Surrogate-model predictions

ML-predicted r2SCAN+rVV10 run on CoSi2 (110)/Ta2N (10-10) interface finished: work per unit area to separate the interface into two free surfaces = 3.63 J/m2
ML-predicted r2SCAN+rVV10 run on Pm-3m RbAu(110) on P42/nmc ZrO2(100) finished: work per unit area to separate the interface into two free surfaces = 0.72 J/m2
ML-predicted r2SCAN+rVV10 run on V2AlC (0001)/ilmenite-type CaSnO3 (0001) interface (remark: this method failed a lab check: work of separation) finished: work per unit area to separate the interface into two free surfaces = 0.59 J/m2
ML-predicted r2SCAN+rVV10 run on Na (100)/Cr2AlC (10-10) interface finished: work per unit area to separate the interface into two free surfaces = 1.01 J/m2